# Output of a DFT surrogate for materials that may not exist

ZnAgBaO3 (space group P2_1/c); ML-DFT (r2SCAN); shear modulus μ 29 GPa
Sr2NaC6S2 (space group R3m); ML-r²SCAN+D4; shear modulus μ 45 GPa
Y4NTe3 (space group I4/mmm); ML-DFT (r2SCAN); shear modulus μ 36 GPa
AlGaHfSi (space group I-4m2); ML-DFT (r2SCAN); shear modulus μ 68 GPa
Sc2ZrCoAu2Al3 (space group Amm2); ML-DFT (r2SCAN); shear modulus μ 53 GPa
CaFe2SiRu6Pt2 (space group P-4m2); ML-DFT (r2SCAN); shear modulus μ 88 GPa
Ta3V2N3 (space group P63/mcm); ML-DFT-PBEsol; shear modulus μ 159 GPa
Ni13Ga5 (space group C2/m); ML-DFT (r2SCAN); shear modulus μ 81 GPa
Cs3RbNb3Ge3S17 (space group P-1); ML-r²SCAN+rVV10; shear modulus μ 10 GPa
Mg12Ba (space group I4/mmm); ML-DFT (r2SCAN); shear modulus μ 25 GPa
Ni2YbAs2 (space group P4/nmm); ML-DFT (r2SCAN); shear modulus μ 41 GPa
C11H8FeP4O7 (space group P-1); ML-r²SCAN+rVV10; shear modulus μ 8 GPa
NiCuKSe5 (space group P2_1/m); ML-DFT (r2SCAN); shear modulus μ 14 GPa
NaGeC2 (space group F-43m); ML-DFT (r2SCAN); shear modulus μ 34 GPa
LiNiTiP2O8 (space group P2_1/m); ML-r²SCAN+U; shear modulus μ 56 GPa
Al7S10 (space group R32); ML-r²SCAN+rVV10; shear modulus μ 23 GPa
Al4Ni2Co (space group I4/mmm); ML-DFT (r2SCAN); shear modulus μ 89 GPa
AuW2FeAl2Ta4 (space group P4/mmm); ML-DFT (r2SCAN); shear modulus μ 88 GPa
TaHfBa2O6 (space group Fm-3m); ML-DFT (r2SCAN); shear modulus μ 102 GPa
Ta9O21(AsO4) (space group I-4); ML-DFT (r2SCAN); shear modulus μ 87 GPa
Ag2IrBa8 (space group C2/m); ML-r²SCAN+rVV10; shear modulus μ 6 GPa
AuTa7MgY2O22 (space group P-6c2); ML-DFT (r2SCAN); shear modulus μ 58 GPa
V2NiH14C10N6O2 (space group P2/c); ML-r²SCAN+rVV10; shear modulus μ 8 GPa
Bi8In6EuLa4 (space group C2/m); ML-r²SCAN+rVV10; shear modulus μ 23 GPa